{"formula": "Mg30HgMnO32", "sg": "P4/mmm", "xc": "ML-r2SCAN+U", "CB1–CB2 separation within the CBM spin channel [eV]": 1.2}